K₃Nd₃Np₂Te₆S₄ [No. 44] (temperature: 300 K) was studied in ML-r2SCAN+rVV10, where its isotope-pure lattice thermal conductivity (LTC) equals 1.25 W/m-K.
Sr₈La₂CdSe₉S₂ [No. 26] (temperature: 300 K) was studied in ML-r2SCAN, where its isotope-pure lattice thermal conductivity (LTC) equals 3.3 W/m-K.
Within ML-r2SCAN+U, BaCaFe4Mo2O14 [P4/mmm] (at 300 K) is found to have an isotope-pure lattice thermal conductivity (LTC) of 3.6 W/m-K.
RhBO₃ [No. 167] (temperature: 300) was studied in ML-r2SCAN, where its isotopically pure average lattice thermal conductivity at 300 K (r2SCAN, BTE) equals 65 W/m-K.
manganese germanium phosphide (MnGeP₂) [No. 216] (temperature: 300 K) was studied in ML-r2SCAN, where its isotope-pure lattice thermal conductivity (LTC) equals 29.2 W/m-K.
Ba₂Ga₂Se₅ [No. 61] (temperature: 300 K) was studied in ML-r2SCAN, where its isotope-pure lattice thermal conductivity (LTC) equals 0.84 W/m-K.
Within ML-r2SCAN+rVV10, Na₅VWS₈ [No. 81] (temperature: 300 K) is found to have an isotope-pure lattice thermal conductivity (LTC) of 0.52 W/m-K.
Within ML-r2SCAN, ZnSnO3 [R3c] (at 300 K) is found to have an isotope-pure lattice thermal conductivity (LTC) of 8.3 W/m-K.
Cs₂GeTe₄ [No. 62] was studied in ML-r2SCAN, where its isotopically pure average lattice thermal conductivity at 300 K (r2SCAN, BTE) equals 0.35 W/m-K.
Within ML-r2SCAN+rVV10, RbBaHgBi [No. 216] (temperature: 300 K) is found to have an isotope-pure lattice thermal conductivity (LTC) of 0.52 W/m-K.
Within ML-r2SCAN+D4, Sb₂Te₂S [No. 166] is found to have an isotopically pure average lattice thermal conductivity at 300 K (r2SCAN, BTE) of 1.62 W/m-K.
Within ML-r2SCAN, AlGeO₃ [No. 162] is found to have an isotopically pure average lattice thermal conductivity at 300 K (r2SCAN, BTE) of 44 W/m-K.
K₇LiCd₂Te₆ [No. 7] (temperature: 300 K) was studied in ML-r2SCAN+rVV10, where its isotope-pure lattice thermal conductivity (LTC) equals 0.42 W/m-K.
Within ML-r2SCAN, AlSiS3 [R-3] (at 300 K) is found to have an isotope-pure lattice thermal conductivity (LTC) of 12.9 W/m-K.
Within ML-r2SCAN, Ag2Sc2TiS6 [P-31m] (at 300 K) is found to have an isotope-pure lattice thermal conductivity (LTC) of 1.04 W/m-K.
MgTi4(PO4)6 [R-3] (at 300 K) was studied in ML-r2SCAN, where its isotope-pure lattice thermal conductivity (LTC) equals 2.45 W/m-K.